ML estimates for real and hypothetical materials (not first-principles results).

Within ML-r²SCAN+rVV10, Mn2Hg4Te2SeS2 in No. 115 (evaluated at temperature T = 300 K) is found to have a κL (isotopically pure) of 0.45 W/m-K.

Within ML-HSE06, a (0001)-oriented Na6AlAs3 surface in No. 176 (from the bulk band edges) is found to have a valence band maximum below the vacuum level of 3.41 eV.

C12H22Cl2CoN2O12 in No. 2 was studied in ML-r²SCAN+U, where its bulk elastic modulus equals 20.9 GPa.

Cs2PuS3 in No. 11 was studied in ML-HSE06 with spin-orbit coupling where it matters, averaged at 300 K, over all directions, where its direction-averaged hole mass from HSE06 equals 1.93 m₀.

V5Sr3 in No. 229 was studied in ML-r2SCAN, where its bulk elastic modulus equals 34.2 GPa.

Within ML-r²SCAN+rVV10 with HSE06 band edges, 1L MoTe2 contacted by HfN(100) (remark: this method failed a lab check) is found to have a barrier height ΦBn of 0.50 eV.

Cd4ZnO5 in No. 160 was studied in ML-r2SCAN (remark: without LO-TO splitting), where its highest phonon wavenumber at q = 0 (without LO–TO splitting) equals 525 cm^-1.

Within ML-HSE06, amorphous Sb96Sc4 oxynitride with 22% N (remark: a learned potential made the glass) is found to have an estimated electronic gap counting tail states of 2.74 eV.

Within ML-r²SCAN+rVV10 with HSE06 band edges, Sb(0001) bonded to SnO2-terminated BaSnO3(001) (cubic perovskite structure) is found to have a barrier height ΦBn of 0.13 eV.

RbInMnO6 in No. 149 was studied in ML-HSE06, where its estimated band gap equals 1.50 eV.

Within ML-r²SCAN+rVV10, a-Hf0.44La0.34Ta0.22O1.94 (remark: a learned potential made the glass) is found to have a dens. of 8.00 g cm⁻³.

a (110)-oriented Tb2Ir2Ga surface in No. 15 was studied in an ML model of the study of adsorption in HSE06+D4 (starting from r²SCAN's structures), where its oxygen adsorption energy E_ads at the HSE06-D4 level equals -1.89 eV.

a (11-20)-oriented MgCaO2 surface in No. 156 was studied in ML-r²SCAN+rVV10, where its valence band maximum below the vacuum level equals 4.64 eV.

TmAgW2O8 in P2/c was studied in ML-r2SCAN (remark: without LO-TO splitting), where its highest phonon wavenumber at q = 0 (without LO–TO splitting) equals 919 cm^-1.

Within ML-r²SCAN+rVV10, Ti(0001) on Y-ended YB2(0001) (aluminium diboride structure) (remark: this method failed a lab check) is found to have a separation work of 3.19 J/m2.

Within ML-r2SCAN, Al10Pt2O19 in No. 6 is found to have a high-frequency dielectric constant of 3.57.

The (100) surface of CaAl2 in Cmmm was studied in ML-r2SCAN, where its work function φ equals 3.29 eV.

amorphous Se77Sn23 oxide was studied in ML-r2SCAN (remark: a learned potential made the glass), where its static k value equals 9.5.

the interface of LaAl0.5Sc0.5O3 with La0.5Y0.5AlO3 (substrate: BiScO3(001)) was studied in an ML model of a dielectric-dependent hybrid+SOC (remark: this method failed a lab check), where its ΔEv (first layer relative to the second layer) equals 0.07 eV.

CaPr2BeO5 in No. 33 was studied in ML-r2SCAN, where its high-frequency dielectric constant ε∞ (r2SCAN) equals 4.25.

Within ML-r²SCAN+U, Ca2FeSbO6 in No. 2 (evaluated at temperature T = 300 K) is found to have a κL (isotopically pure) of 5.0 W/m-K.

Within ML-r²SCAN with hybrid band edges, after melting in r²SCAN, amorphous Hf0.9Sc0.1O1.95 on GaAs (remark: this method failed a lab check) is found to have an electron tunneling barrier of 2.08 eV.

ScZn on AlAs(110) was studied in ML-r2SCAN, where its interfacial energy equals -0.24 J/m2.

Within ML-r²SCAN and r²SCAN+rVV10, NaI in P63mc is found to have a high-frequency dielectric constant of 2.73.